- Mo8P5/SiGe(110) Schottky junction: ML-r2SCAN with HSE06 band edges (remark: this method failed a lab check) p-type Schottky barrier 0.37 eV
- CuGaGeO4 [Pna21], T/K = 300: ML-DFT (r2SCAN) wave-like tunneling share of κL in percent 19.2
- ScPd4Ga2Al [R-3m]: ML-DFT (r2SCAN) ratio of bulk to shear moduli (K/G) 3.88
- SnIn2Cl4 [C2/m]: ML-r2SCAN+rVV10 shifted to the HSE06 gap long-wavelength Δn 0.206
- AcIrZn2 [Cmcm]: ML-DFT (r2SCAN) Ranganathan–Ostoja-Starzewski anisotropy index 1.86
- Ag2ScAl2 [P63/mmc]: ML-DFT (r2SCAN) RMS Fermi velocity 5.75 ×10⁵ m/s
- Fe6CoPt2 [I4/mmm]: ML-DFT (r2SCAN) maximum local moment m_max 3.15 μ_B
- AlBa4Bi3Ga4O16 [Cm]: ML-DFT (r2SCAN) average volume per atom 16.7 Å3/atom
- Ba2Cu7In3S10 [P63/mmc]: ML-DFT (r2SCAN) centroid of the phonon DOS 172 cm-1
- GaInTe4Zn [I-4]: ML-r2SCAN+rVV10 electron effective mass along c 0.37 mₑ
- C11F15N3O3S [P-1]: ML-r2SCAN+rVV10 shifted to the HSE06 gap long-wavelength Δn 0.35
- EuHgU [P63mc]: ML-DFT (r2SCAN) average interband ε₂ between 800 and 2500 nm 39.5
- Cl2H6O6Sn4 [P-1]: ML-r2SCAN+rVV10 energy separation between the two highest valence bands 0.379 eV
- Ag9Al16Ca8Ge4In3 [P-4m2]: ML-DFT (r2SCAN) resistivity–mean free path product along the best axis 16.4 ×10⁻¹⁶ Ω m²
- CFeKO4 [P21/c]: ML-r2SCAN+U modulus of hydrostatic compression 46 GPa
- bismuth oxychloride (BiOCl) [P4/nmm], T/K = 300: ML-r2SCAN+rVV10 Λ_median of heat-carrying phonons 16.1 nm